Estimated by a model fitted to DFT

formula & functional & interface separation energy [J/m^2] \\
\hline
rhombohedral B(01$\bar{1}$2) grown on SiO$_{2}$(110) [I$\bar{4}$2d] & ML-estimated r2SCAN+rVV10 & 3.4 \\